Estimated by a model fitted to DFT

At the ML-predicted r2SCAN+rVV10 level, hexagonal CdSe(0001)A on a rhombohedral RbLaS2(0001) substrate shows an ideal work of separation of 0.21 J m-2.
At the ML-predicted r2SCAN+rVV10 level, tetragonal CoSn2(110) on a tetragonal Sn(101) substrate shows an ideal work of separation of 1.46 J m-2.
According to ML-predicted r2SCAN+rVV10, Rh(001) bonded to KMgF3(110) (remark: this method failed a lab check: a work of adhesion's change between two substrates) has an ideal work of separation of 0.71 J m-2.
At the ML-predicted r2SCAN+rVV10 level, Pm-3m YZn(110) on P-6m2 WC(10-10) shows an ideal work of separation of 3.5 J m-2.
According to ML-predicted r2SCAN+rVV10, tetragonal Pd4S(110) on an orthorhombic Cr3C2(001) substrate has an ideal work of separation of 4.32 J m-2.
According to ML-predicted r2SCAN+rVV10, cubic LaS(100) on a rock-salt HoAs(100) substrate has an ideal work of separation of 1.57 J m-2.
According to ML-predicted r2SCAN+rVV10, Ag(111) bonded to CeO2(111) (remark: this method failed a lab check: a work of adhesion's change between two substrates) has an ideal work of separation of 0.9 J m-2.
According to ML-predicted r2SCAN+rVV10, Pmmn Ag3Sn(100) on P21/m Pt6Si5(001) has an ideal work of separation of 2.42 J m-2.
According to ML-predicted r2SCAN+rVV10, tetragonal Cu2ZnSiTe4(110) on a cubic InAs(110) substrate has an ideal work of separation of 0.67 J m-2.
At the ML-predicted r2SCAN+rVV10 level, Im-3m W(111) on Im-3m Mo(100) shows an ideal work of separation of 5.73 J m-2.
According to ML-predicted r2SCAN+rVV10, tetragonal TiH2(112) on a hexagonal BaAg5(10-10) substrate has an ideal work of separation of 1.57 J m-2.
At the ML-predicted r2SCAN+rVV10 level, fcc Al(110) on a triclinic Te3SeO8(001) substrate (remark: this method failed a lab check: work of separation) shows an ideal work of separation of 0.62 J m-2.
At the ML-predicted r2SCAN+rVV10 level, hexagonal Nb4AlC3(0001) on a tetragonal Mo3B2(110) substrate shows an ideal work of separation of 5.48 J m-2.
According to ML-predicted r2SCAN+rVV10, η′-Cu6Sn5(100) on an orthorhombic TiSi(001) substrate has an ideal work of separation of 2.09 J m-2.
According to ML-predicted r2SCAN+rVV10, tetragonal Mn2Au(110) on a fcc Al(110) substrate has an ideal work of separation of 2.43 J m-2.
According to ML-predicted r2SCAN+rVV10, K(110) bonded to BaO-terminated BaSnO3(001) (remark: this method failed a lab check: a work of adhesion's change between two substrates) has an ideal work of separation of 0.52 J m-2.
According to ML-predicted r2SCAN+rVV10, Pm-3m TbMg(110) on Pm-3m LaZn(110) has an ideal work of separation of 2.01 J m-2.
According to ML-predicted r2SCAN+rVV10, I-42d CuAlS2(101) on Fd-3m C(111) has an ideal work of separation of 2.25 J m-2.
At the ML-predicted r2SCAN+rVV10 level, I41/amd ScVO4(101) on F-43m GaP(110) shows an ideal work of separation of 0.57 J m-2.
At the ML-predicted r2SCAN+rVV10 level, β-W(110) on a cubic K2SnCl6(110) substrate (remark: this method failed a lab check: work of separation) shows an ideal work of separation of 1.47 J m-2.
At the ML-predicted r2SCAN+rVV10 level, P63/mmc NiAs(10-10) on I4/mmm Ba2HfS4(001) (remark: this method failed a lab check: work of separation) shows an ideal work of separation of 0.59 J m-2.
According to ML-predicted r2SCAN+rVV10, trigonal MgCl2(0001) on a cubic SiC2N4(110) substrate has an ideal work of separation of 0.05 J m-2.
At the ML-predicted r2SCAN+rVV10 level, cubic BeSe(110) on a cubic FeSi(110) substrate shows an ideal work of separation of 0.83 J m-2.
At the ML-predicted r2SCAN+rVV10 level, Ama2 Sr2SnS4(010) on R-3c Ba3W2O9(01-12) shows an ideal work of separation of 0.85 J m-2.